Surrogate-model predictions

Q: What does ML-predicted r²SCAN+rVV10 give for P4/mmm CoPt(101) on Pa-3 RuTe2(111) (remark: this method failed a lab check: work of separation)?
A: The work of interfacial separation is 1.97 J/m².